These calculated values have been blurred a little, so none is exact

c-Si, Al_Si substitution next to Zn at a Si site by approximate HSE06 => ε(0/-1) referenced to the valence band edge -0.1 eV
Si3N4 (P63/m), interstitial S diffusion, β-phase, charge 0 by approximate r2SCAN => migration barrier (along [0 0 1]) 0.95 eV
zircon, ZrSiO4, F_O-V_O pair by approximate HSE06 => ε(+3/+1) above the valence band maximum 2.71 eV
diamond, As_C substitutional defect and the Ge-on-C substitution on neighbouring sites by approximate HSE06 (remark: As_C–Ge_C(-1) has rearranged away from the named sites; the host may rearrange around As_C–Ge_C(-1)) => stabilization energy of the pair in As_C(0) + Ge_C(0) + e⁻ → As_C–Ge_C(-1) -0.3 eV
alpha-quartz SiO2, C in place of one Si atom paired with substitutional Mg on the Si sublattice by approximate HSE06 (remark: C_Si–Mg_Si can rearrange into a lower defect) => transition level below conduction band (0/-1) 4.76 eV
HfZrO4 (Pc), substitutional Mg on the Hf site with a single La atom replacing Hf as its nearest neighbour, an ordered alloy by approximate HSE06 => transition level above valence band (-1/-3) 1.55 eV
β-Ga2O3 (C2/m), Al on Ga's site next to Cl on O's site by approximate HSE06 => energy lowering upon pairing, Al_Ga(0) + Cl_O(+1) → Al_Ga–Cl_O(+1) -0.17 eV
InGaZnO4 (P2/m), complex of a single Zn atom replacing Ga and one Si atom in place of a host Ga atom at nearest-neighbour separation, an ordered alloy by approximate HSE06 => defect-pair binding energy for Si_Ga(+1) + Zn_Ga(0) → Si_Ga–Zn_Ga(+1) 0.25 eV